formula  space group  system  method  remark  result
P63/mmc Zn(0001) on I-42m Cu2WS4(001)  -  -  ML-r2SCAN+rVV10  this method failed a lab check  work of separation 0.40 J/m²
C22H12Cl2N2O  P-1  (010) surface, from the bulk band edges  ML-HSE06  -  ionization potential 5.64 eV
antiperovskite Na3OCl(100) on an orthorhombic YFeO3(100) substrate  -  -  ML-r2SCAN+rVV10 with HSE06 band edges  -  valence offset (film less substrate) -0.26 eV
monolayer WSSe (S side down)/CoSi2(111) interface  -  -  ML-r2SCAN+rVV10  -  unrelaxed work of separation 0.38 J/m²
ThRu3B2  P6/mmm  -  ML-r2SCAN  -  predicted band gap 0.00 eV
UP2S6  No. 84  -  ML-r2SCAN+rVV10  -  formation energy -0.79 eV/atom
V3Ge on an AlN(0001) substrate  -  -  ML-r2SCAN  -  interface energy 2.39 J/m²
orthorhombic Mn3V2O8  -  -  ML-r2SCAN+U and HSE06  -  electronic permittivity 4.56
Zr12CuSi3  P4/mmm  (112) surface  ML-r2SCAN  -  work function 3.75 eV
Mn3Ni7Ir2  C2221  (010) surface  ML-r2SCAN  -  surface energy 2.34 J/m2
Li2Te  No. 129  phosphorus incorporated on the tellurium sublattice  ML-r2SCAN+rVV10 with HSE06 band edges  further charges may be stable  transition level above valence band (0/-1) 0.80 eV
SO  No. 148  -  ML-HSE06  -  predicted band gap 3.16 eV
ScGa2Sn2Sb7O26  No. 30  -  ML-r2SCAN  -  electronic permittivity by r2SCAN 4.12
FrCaSiO3(OH)  No. 63  -  ML-r2SCANh  without LO-TO splitting  highest zone-center phonon 3020 cm-1
Zr6Al2Sb  P312  -  ML-r2SCAN  -  plasma frequency 2.33 eV
NbTcSe4  No. 6  -  ML-HSE06  -  predicted band gap 0.66 eV
rock-salt MgO(100) covered by orthorhombic FeAl6(100)  -  -  ML-r2SCAN+rVV10 with HSE06 band edges  this method failed a lab check  electron barrier 2.28 eV
glassy SnON (40.3 at.% Sn, 17.9 at.% O and 41.8 at.% N)  -  -  ML-r2SCAN with HSE06's shift  a learned potential made the glass; this method failed a lab check  predicted Tauc gap 1.47 eV
Ca4Sb2N  No. 139  -  ML-HSE06  -  predicted band gap 0.00 eV
YAg3P2S8  C2/c  Pd on Ag's site  an ML model of the study of a defect (r2SCAN+rVV10, against HSE06's band edges)  further charges may be stable  defect's formation energy in mid-gap, under the growth that favours it 0.97 eV
monolayer ZrS2/Ag(110) interface  -  -  ML-r2SCAN+rVV10  -  unrelaxed work of separation 0.92 J/m²
orthorhombic SiSe2(010) covered by rock-salt TbAs(100)  -  -  ML-r2SCAN+rVV10 with HSE06 band edges  this method failed a lab check; 4f levels left out  electron barrier 0.31 eV
In5As4P  Cm  (010) surface, from the bulk band edges  ML-r2SCAN  -  ionization potential 5.11 eV
RuB2 on a Cd2SeTe(001) substrate  -  -  ML-r2SCAN with HSE06 band edges  this method failed a lab check  electron barrier -0.05 eV
WSi35C36  I212121  -  ML-r2SCAN  -  predicted band gap 0.91 eV
LiTaTe2  No. 194  temperature: 300  ML-r2SCAN+rVV10  -  mean lattice thermal conductivity with one isotope of each element at 300 K by the Boltzmann equation in r2SCAN 5.1 W/(m K)
Ag3Sn2Si3Sb6  No. 217  antimony vacancy defect, at the defect's most favorable μ limit  ML-r2SCAN with HSE06 band edges  further charges may be stable  formation energy with Fermi level in mid gap 1.36 eV
glassy SiAlCaON (23.7 at.% Si, 14.5 at.% Al, 3.3 at.% Ca, 30.4 at.% O and 28.1 at.% N)  -  -  ML-r2SCAN+rVV10  a learned potential made the glass  Young's modulus 161 GPa
Hf6IrMo11O48  No. 8  -  ML-r2SCAN  -  static dielectric constant 11.8
Zn2GaSbN4  No. 4  -  ML-HSE06  -  predicted band gap 1.89 eV
Sb-doped Ni at 400 K  -  -  ML-r2SCAN  -  free energy of segregation to grain boundaries -0.76 eV
CoAl(110)/ZnO(11−20) (wurtzite type) stack  -  -  ML-r2SCAN+rVV10  this method failed a lab check  work of separation 1.75 J/m²